Estimates, from a fitted model

For each compound: ML-estimated thermal conductivity [W/(cm K)]; ML-estimated Debye temperature θ_D [K]; ML-estimated energy of formation [eV atom⁻¹]; ML-estimated bulk modulus [gigapascals]
TiPd₀.₉₅Mg₀.₀₅ is 0.129 273 -0.52 147
Sr₂Mg₂SiGe is 0.0183 345 -0.52 45.3
TbOSbSe₂ is 0.0154 214 -1.7 63
RbGd₂Ag₃Se₅ is 0.0058 190 -1.2 45.2
Rb₅LiSe₄Cl₂O₁₂ is 0.0087 219 -1.5 21.5
Fe₂Si₃ is 0.106 704 -0.34 177
monoclinic Ca₄NdAu₃O₁₀ [Cm] is 0.0187 334 -2.1 106
ScCoSb is 0.0463 343 -0.75 109
Sc₃Bi₅O₁₂ is 0.0160 317 -2.2 80
AsNCl2 [Pnma] is 0.0157 156 -0.29 9.9
Ti3Si is 0.116 436 -0.52 127
YbBiPd is 0.056 166 -0.9 86
Cs₂LiSbBr₆ is 0.00274 134 -1.5 14.4
AlN3 is 0.198 721 -0.18 92
TiCoAs is 0.101 482 -0.8 170
HfNiO is 0.108 384 -1.9 195
PdBS is 0.113 353 -0.37 106
CaGeS₂ is 0.0224 314 -1.4 47.5
La0.4Ce0.6O2 is 0.076 432 -3.8 179
Ba₄NdB₃O₁₀ is 0.0143 327 -3.2 76
CoN₃ is 0.206 533 0.52 107
KY(WS4)2 is 0.0164 192 -1.0 27.1
W₃Se₀.₃₆S₃.₆₄Cl is 0.0432 220 -0.73 68
Yb₁.₉Cr₀.₁Se₃ is 0.0115 204 -1.9 67
CsNd2Br7 is 0.00423 139 -2.3 18.3
rhombohedral Ca₁.₀₀₈Mg₀.₉₈₄Fe₀.₀₀₅Mn₀.₀₀₂₉Co₀.₀₀₀₁C₂O₆ [R3̄] is 0.058 584 -2.4 98
Sn₃ZrP₄ is 0.153 297 -0.45 69
Eu₂As₂Zn is 0.0134 248 -1.2 52
GaAsTe is 0.0326 229 -0.37 38.1
In₇Pd₂.₁Pt₀.₉ is 0.375 233 -0.47 93
Sr₃ZnGa₆Te₁₂S is 0.0081 184 -0.9 29.1
TbFeBiPO₇ is 0.0219 381 -2.5 104